# Machine-learning estimates

[ML-r2SCAN+rVV10] glassy Si0.65In0.35Ox (remark: a learned potential made the glass): density = 3.74 g/cm³
[ML-r2SCAN] RhLa4 in I41/amd, No. 141: formation energy = -0.35 eV/atom
[ML-r2SCAN+rVV10] glassy hafnium aluminum yttrium silicon oxynitride (Hf0.32Al0.28Y0.21Si0.19O0.806N0.633) (remark: a learned potential made the glass): formation energy = -2.58 eV/atom
[ML-HSE06] Ba4Nb3F23 in Cc (remark: without LO-TO splitting): highest zone-center phonon = 684 cm-1
[ML-r2SCAN+rVV10] glassy hafnium zirconium lanthanum oxynitride (Hf0.53Zr0.4La0.07O1.13N0.557) (remark: a learned potential made the glass): density = 7.88 g/cm³
[ML-r2SCAN] Al16V3Sc4 in P4/mmm, No. 123: estimated band gap = 0.00 eV
[ML-r2SCAN] Zn2Ag in Pnma, No. 62: estimated band gap = 0.00 eV
[an ML model of a dielectric-dependent hybrid + spin-orbit coupling] interface of AgTaO3 with CaHfO3, (001) orientation, at the in-plane lattice constant of KSbO3 (remark: this method failed a lab check): hole barrier from the first layer into the second = 0.97 eV